Provenance: each value below was estimated by a machine-learned model emulating the named method, and none was calculated or measured. Some random noise has been added.

In ML-estimated HSE06, the pair binding energy (neutral charge states, negative if unbound) associated with an extra Pt atom between lattice sites adjacent to an interstitial Fe atom in Si is 1.28 eV.
The ML-estimated HSE06 data give the pair binding energy for one Na atom in an interstitial position as a nearest neighbour of one Se atom in place of a host Si atom in Si (remark: all defects neutral) as 0.9 eV.
Based on ML-estimated HSE06, the defect-pair binding energy (all species neutral, positive for attraction) for Mg occupying one Ge site in the first coordination shell of Br at a site normally held by Si in SiGe is estimated at 2.8 eV.
For the pair dissociation energy (energy needed to split the neutral pair into isolated neutral defects) for the 1NN complex of one Hf atom in an interstitial position with the S_Ge substitutional defect in Ge (Fd-3m), the ML-estimated HSE06 value is about 2.00 eV.
The ML-estimated HSE06 result for the pairwise binding energy of O on a host lattice site and one Mg atom in place of a host Ge atom in adjacent positions in the Ge lattice (remark: all defects neutral) is 3.1 eV.
As for Bi on a host lattice site and interstitial H side by side in Si, the pairing energy (isolated neutral defects minus neutral pair, positive if bound) with ML-estimated HSE06 comes out at about 0.2 eV.
The neutral-pair binding energy (positive when the pair is more stable than its separate neutral parts) that ML-estimated HSE06 assigns to the Ag interstitial as a nearest neighbour of one Ba atom in place of a host Si atom in silicon is about 2.3 eV.
Within the ML-estimated HSE06 approximation, the pair dissociation energy (energy needed to split the neutral pair into isolated neutral defects) for Sc occupying one Ge site immediately neighbouring one Sb atom in place of a host Si atom in SiGe, ordered as zinc blende (the real alloy is random) takes the value 1.19 eV.
The ML-estimated HSE06 number for the interstitial trapping energy (energy before capture minus energy after, neutral charge states throughout) of silicon containing one Co atom in an interstitial position attached to a complex of one vacancy and two Be on adjoining lattice sites is 1.8 eV.
System: an interstitial Pt atom and an interstitial Na atom in adjacent positions in the Si (Fd-3m) lattice; functional: ML-estimated HSE06; neutral-pair binding energy: about 1.01 eV.
At the ML-estimated HSE06 level, the neutral-state binding energy for one Hf atom in an interstitial position immediately neighbouring Ca occupying one Ge site in germanium is about 2.5 eV.
ML-estimated HSE06 neutral-pair binding energy for a single Ga atom replacing Ge directly beside the O interstitial in SiGe (F-43m): 0.6 eV.
